Provenance: each value below was estimated by a machine-learned model emulating the named method, and none was calculated or measured. Some random noise has been added.

Question: For the 1NN complex of an added Pd atom on top of the layer with one Zn atom in place of a host W atom in monolayer WSe2 (remark: all defects neutral), what is the pairwise binding energy in surrogate HSE06? Answer: 2.7 eV.
Method: surrogate HSE06; property: defect-defect binding energy; structure: the Te_P substitutional defect next to Pd at an interstitial site in InP (F-43m) (remark: all defects neutral); value: 0.2 eV.
Q: What is the surrogate HSE06 sequential binding energy (energy with which the preformed neutral cluster holds one further neutral interstitial) for a dopant-vacancy complex of composition Be4V in germanium after capturing the Ag interstitial? A: 2.90 eV.
The relaxed work of adhesion that surrogate r2SCAN+rVV10 assigns to the CuAu(101)/rhombohedral perovskite-type LaAlO3(10-10) stack with an amount of C equivalent to 0.62 ML between the layers (remark: this method failed a lab check: a work of adhesion's change between two substrates) is about 0.70 J/m2.
The surrogate r2SCAN value of the work of separation (relaxed, with the impurity staying on whichever surface gives the lower energy) for Rh(001) deposited over H at 8.3 atoms per nm² on rutile-type IrO2(100) (remark: not checked against measurements) is 1.8 J/m2.
We consider the nearest-neighbour configuration of Ru at a site normally held by In and one Au atom in an interstitial position in zinc-blende InP (remark: all defects neutral), for which the surrogate HSE06 defect-defect binding energy is about 0.6 eV.
System: the interface between Pd(001) and BaO-ended BaTiO3(001) (cubic perovskite structure) containing Cr at a coverage of 2/3 ML (remark: not checked against measurements); functional: surrogate r2SCAN; interfacial work of separation: 1.54 J/m2.
Note on the Ru_Al substitutional defect paired with the N_O substitutional defect at nearest-neighbour distance in Al2O3 (R-3c): pair binding energy (energy of the isolated neutral defects minus that of the neutral pair) with surrogate HSE06 is 1.0 eV.
